Q: What does ML-r²SCAN+rVV10 give for non-crystalline Zr0.31Hf0.3Al0.23Mg0.16OxNy (N/(N+O) = 0.22) (remark: a learned potential made the glass)?
A: The average distance between bonded atoms is 2.062 Å.

Q: What does ML-r²SCAN give for tetragonal ScPt2Cu [P4/mmm]?
A: The stiffness coefficient c44 is 95.3 GPa.

Task: estimate the ML-r²SCAN+rVV10 result for P2_12_12_1 BaSiO3(001) grown on R-3c RhF3(11-20).
Answer: dipole potential step across the interface -2.94 eV

Task: estimate the ML-r²SCAN result for monoclinic RbYP2SeS6 [C2].
Answer: r2SCAN-calculated gap in the absence of spin-orbit effects 2.38 eV

Q: What does ML-r²SCAN+rVV10 give for Pm-3m MgAu(110) grown on Pm-3m HoTl(100)?
A: The contact potential difference Φ(MgAu) − Φ(HoTl) is 0.76 eV.

Q: What does ML-r²SCAN with HSE06's shift give for non-crystalline Al2O3-B2O3-Ta2O5 (37 mol% B2O3 and 11 mol% Ta2O5, balance Al2O3) (remark: a learned potential made the glass; this method failed a lab check)?
A: The refractive index at a wavelength of 633 nm is 1.672.

Task: estimate the ML-r²SCAN result for cubic Pb2Sb2O7 [Fd-3m].
Answer: energy of the next conduction band above the lowest one 0.98 eV

Task: estimate the ML-r²SCAN result for rhombohedral Zr2VN3 [R-3m] (remark: probably metallic, and in good metals electrons carry most of the heat).
Answer: lower limit of lattice thermal conductivity 1.99 W m⁻¹ K⁻¹

Task: estimate the ML-r²SCAN result for CaRhPtSn2 [P4/nmm].
Answer: stiffness coefficient c33 151 GPa

Task: estimate the ML-HSE result for SrCaPF [P4/nmm].
Answer: predicted Eg (direct) 2.23 eV

Task: estimate the ML-r²SCAN result for ZnSi5 [P21/m].
Answer: magnetic moment per atom 0.000 Bohr magnetons per atom

Q: What does ML-r²SCAN give for hexagonal HCd(CO3)F [P-6c2]?
A: The Debye temperature ΘD based on the mean phonon frequency ⟨ω⟩ is 1241 K.